Estimates, from a fitted model

Typical value at room temperature, ML-estimated Hill shear modulus of CeFeGe: 34.3 GPa